Rough figures, taken from calculations and perturbed at random

Compound; Space group; System; Functional; Remark; Result
tetragonal germanium(IV) oxide; P4_2/mnm, #136; La diffusing interstitially, rutile, +3 charge state; approximate r2SCAN meta-GGA; "r2SCAN's barrier changed by -0.31 eV from the smaller supercell to the larger, so it may not be converged in the cell's size; In r2SCAN a form with the displaced host atom further from the guest, or the host further rearranged, lies up to 0.1 eV below the lowest compact form"; ΔEm for 3D migration 2.47 eV
hexagonal tantalum(III) nitride; P-6m2, #187; vacancy-assisted diffusion of substitutional Ni on Ta sites, WC-type; approximate r2SCAN meta-GGA; -; barrier to migration along the (0 0 1) plane 2.88 eV
ZnSe; F-43m; Sn migration by the vacancy mechanism, zinc-blende, on Zn's site, paired with a vacancy of Zn, charge 0; approximate HSE06 hybrid DFT; -; ΔEm for 3D migration 1.14 eV
La2O3; P-3m1; P migration by the interstitial mechanism, hexagonal, charge -1; approximate r2SCAN meta-GGA; -; barrier to migration along the (0 0 1) plane 0.54 eV
cubic magnesium monoxide; Fm-3m, #225; In diffusing interstitially, rock-salt, +1 charge state; approximate HSE06 hybrid DFT; -; ΔEm for 3D migration 1.56 eV
hexagonal moly disulfide; P6_3/mmc, #194; Ar diffusing interstitially, bulk 2H, neutral; approximate HSE06 hybrid DFT; r2SCAN's barrier changed by -0.35 eV from the smaller supercell to the larger, so it may not be converged in the cell's size; barrier to migration along the (0 0 1) plane 1.09 eV
W; Im-3m; Ta migration by the vacancy mechanism, bcc, on W's site, paired with a vacancy of W; approximate r2SCAN meta-GGA; -; ΔEm for 3D migration 1.7 eV
orthorhombic yttrium(III) fluoride; Pnma, #62; Pd diffusing interstitially, orthorhombic, neutral; approximate r2SCAN meta-GGA; -; ΔEm ([0 1 0] direction) 0.52 eV